Crystal & Space group & Method & Result \\
\hline
NaCaBN2 & I-4m2 & ML-r²SCAN & effective hole mass 1.40 m_0 \\
K$_{7}$Y$_{7}$GeSe$_{5}$S$_{16}$ & C2/m, no. 12 & ML-r²SCAN+rVV10 & effective hole mass 1.79 m_0 \\
NaMg$_{6}$NiO$_{8}$ & I4/mmm, no. 139 & ML-r²SCAN+U, without spin-orbit coupling, averaged at 300 K, over all directions & mean hole effective mass m$_{h}$* 1.99 m_0 \\
U(HPO$_{3}$)$_{2}$ & C2/m, no. 12 & ML-r²SCAN+rVV10 & effective hole mass 18.6 m_0 \\
B$_{26}$H$_{46}$Si$_{2}$ & P-1, no. 2 & ML-r²SCAN+rVV10 & effective hole mass 10.1 m_0 \\
Rb$_{2}$Se & Fm-3m, no. 225 & ML-r²SCAN+rVV10 & effective hole mass 7.0 m_0 \\
KAg2AlF6 & R-3 & ML-r²SCAN & effective hole mass 22.0 m_0 \\
AcH$_{2}$Br & P-3m1, no. 164 & ML-r²SCAN+rVV10 & effective hole mass 0.99 m_0 \\
Ba$_{3}$Y$_{3}$Ta$_{6}$Nb$_{3}$In$_{2}$O$_{24}$ & P-1, no. 2 & ML-r²SCAN & effective hole mass 1.69 m_0 \\
KLiCeCl$_{5}$ & C2/c, no. 15 & ML-r²SCAN+rVV10 & effective hole mass 48 m_0 \\
Ti$_{3}$O$_{5}$(OH)$_{2}$ & C2/m, no. 12 & ML-r²SCAN+rVV10 & effective hole mass 7.6 m_0 \\
CsRbSnS3 (cesium rubidium tin sulfide) & P-1 & ML-r²SCAN+rVV10 & effective hole mass 4.0 m_0 \\